At the ML-r2SCAN meta-GGA level, tetragonal Ga3ZnIr4U2 (space group P-4m2) shows a DOS at E_F of 0.66 per eV per atom.

At the ML-r2SCAN meta-GGA level, Na6Nb4Zn6Ge5B18 (space group I-4m2) shows a DOS at E_F of 0.182 per eV per atom.

At the ML-r2SCAN+rVV10 level, AgBi3S5 (space group C2/m) shows a hole DOS mass m_dh of 1.06 m_0.

At the ML-r2SCAN+rVV10 shifted to the HSE06 gap level, monoclinic C10H14Cl4 (space group P21) shows a threshold energy for direct absorption of 10 per micrometer of 6.52 eV.